# Predictions of a model fitted to DFT for real and hypothetical materials

[ML-HSE] monoclinic Y₄Te₃S₄ in C2/m: electronic dielectric constant = 7.1
[ML-r2SCAN+U and HSE06] cubic K₂UTaO₆ in Fm3̄m: electronic dielectric constant = 4.2
[ML-HSE] orthorhombic Ba₃Sn₂Pb₄O₁₅ in Pnma: electronic dielectric constant = 4.5
[ML-HSE] ZnTi3O7 in R-3m: electronic dielectric constant = 4.9
[ML-r²SCAN] monoclinic Ag₂Cr₃Hf₄Ge₃O₂₄ in P2₁/c: electronic dielectric constant = 4.1
[ML-HSE] triclinic V₂CuSiO₈ in P1̄: electronic dielectric constant = 4.2
[ML-r2SCAN+U and HSE06] NaNiO2 in C2/m: electronic dielectric constant = 4.8
[ML-HSE] monoclinic Ti₃NiO₇ in P2₁/m: electronic dielectric constant = 5.3
[ML-HSE] V2CoIrGe2 in Pm: electronic dielectric constant = 21
[ML-HSE] V5In5O24 in R3m: electronic dielectric constant = 3.1
[ML-r2SCANh] triclinic Sm₃LaO₆ in P1̄: electronic dielectric constant = 3.8
[ML-r²SCAN] triclinic RbNbH₂Cl₈ in P1̄: electronic dielectric permittivity εel (r2SCAN meta-GGA) = 3.1
[ML-r²SCAN] tetragonal Ba₃VO₅ in P4/mmm: electronic dielectric constant = 4.5
[ML-r²SCAN] monoclinic CaC₂O₂N₂ in Cc: electronic dielectric permittivity εel (r2SCAN meta-GGA) = 3.2
[ML-r2SCAN+U+rVV10 and HSE06] Ag2MgCrF7 in Imma: electronic dielectric constant = 2.5
[ML-HSE] trigonal SbF₃ in P3̄c1: electronic dielectric constant = 2.8